{"formula": "Cu4AgAu3Se12O4", "sg": "P-1", "case": "at 300 K", "xc": "ML-r²SCAN", "isotope-pure lattice thermal conductivity (LTC) [W/m·K]": 0.71}
{"formula": "SrHgCdGaPo4", "sg": "I-4, #82", "xc": "ML-HSE06+D3", "estimated E_g [eV]": 0.03}
{"formula": "Zr5Mg4Rh", "sg": "P4/mmm, #123", "xc": "ML-r²SCAN", "ΔH_f [eV atom⁻¹]": -0.14}
{"formula": "Sn2P", "sg": "Cmcm", "case": "(100) surface", "xc": "an ML model of the study of adsorption in HSE06 (starting from r²SCAN's structures)", "energy of adsorption of CO from the Heyd–Scuseria–Ernzerhof (HSE06) functional [eV]": -0.07}
{"formula": "MnSc2HfS6", "sg": "R3", "xc": "ML-r²SCAN", "remark": "without LO-TO splitting", "maximum zone-center phonon frequency (no LO-TO splitting) [1/cm]": 356}
{"formula": "Al0.875Ga0.125P0.1875Sb0.8125/AlGaSb (Al content 37.5%) heterostructure (substrate: GaSb(001))", "xc": "ML-HSE06 + spin-orbit coupling", "remark": "this method failed a lab check", "conduction-band offset (second layer minus the first layer) [eV]": 0.12}
{"formula": "Sr3AlSb3", "sg": "Cmce, #64", "case": "titanium at the aluminum position (TiAl)", "xc": "ML-r²SCAN+rVV10 with HSE06 band edges", "remark": "further charges may be stable", "(0/−1) acceptor level above the valence band [eV]": 0.97}
{"formula": "TmFeC2", "sg": "Amm2, #38", "case": "neutral carbon-site vacancy (VC), at the C-rich extreme", "xc": "ML-r²SCAN", "E_f [eV]": 1.22}
{"formula": "CdZn4S5", "sg": "I-4, #82", "xc": "ML-r²SCAN+rVV10", "remark": "without LO-TO splitting", "maximum zone-center phonon frequency (no LO-TO splitting) [1/cm]": 328}
{"formula": "amorphous In0.78Ge0.13Sn0.09O1.61", "xc": "ML-r²SCAN+rVV10", "remark": "a learned potential made the glass", "E [GPa]": 106}
{"formula": "Cs2Ag2ThSe4", "sg": "C2/m", "xc": "ML-r²SCAN+rVV10", "direction-averaged phonon thermal conductivity of the isotopically pure crystal at 300 K from the Boltzmann transport equation with r2SCAN [W/m·K]": 0.87}
{"formula": "CaTiW(PO4)3", "sg": "Cc, #9", "xc": "ML-r²SCAN+U", "remark": "without LO-TO splitting", "maximum zone-center phonon frequency (no LO-TO splitting) [1/cm]": 1214}